Within ML-r2SCAN with HSE06 band edges, ScCu2Ga on InAlP2(001) (remark: this method failed a lab check) is found to have a Schottky barrier Φ_n of 0.83 eV.
Within ML-r2SCAN with HSE06 band edges, the YIn3/AlGaSb2(001) metal-semiconductor junction (remark: this method failed a lab check) is found to have a Schottky barrier Φ_n of 0.19 eV.
the Rh3Te2/Si(111) metal-semiconductor junction was studied in ML-r2SCAN with HSE06 band edges (remark: this method failed a lab check), where its Schottky barrier Φ_n equals 0.58 eV.
the RhGa/GaN(0001) metal-semiconductor junction was studied in ML-r2SCAN with HSE06 band edges (remark: this method failed a lab check), where its Schottky barrier Φ_n equals 0.91 eV.
Ni2P on F-terminated diamond(001) was studied in ML-r2SCAN with HSE06 band edges (remark: this method failed a lab check), where its Schottky barrier Φ_n equals 1.77 eV.
Within ML-r2SCAN with HSE06 band edges, the Ti/SiGe(100) metal-semiconductor junction (remark: this method failed a lab check) is found to have a Schottky barrier Φ_n of 0.46 eV.
the ErPt2/Ge(110) metal-semiconductor junction was studied in ML-r2SCAN with HSE06 band edges (remark: this method failed a lab check; 4f levels left out), where its Schottky barrier Φ_n equals 0.55 eV.
Within ML-r2SCAN with HSE06 band edges, the ScPd3/Si(100) metal-semiconductor junction, with interfacial Sc (remark: this method failed a lab check) is found to have a Schottky barrier Φ_n of 0.44 eV.
Within ML-r2SCAN with HSE06 band edges, the V3Pt/diamond(110) metal-semiconductor junction (remark: this method failed a lab check) is found to have a Schottky barrier Φ_n of 4.19 eV.
the InBi/SiGe(110) metal-semiconductor junction was studied in ML-r2SCAN with HSE06 band edges (remark: this method failed a lab check), where its Schottky barrier Φ_n equals 0.85 eV.
Within ML-r2SCAN with HSE06 band edges, the ZrGa/AlGaN2(000-1) metal-semiconductor junction (remark: this method failed a lab check) is found to have a Schottky barrier Φ_n of 2.02 eV.
the PdCu3/InGaP2(001) metal-semiconductor junction was studied in ML-r2SCAN with HSE06 band edges (remark: this method failed a lab check), where its Schottky barrier Φ_n equals 0.88 eV.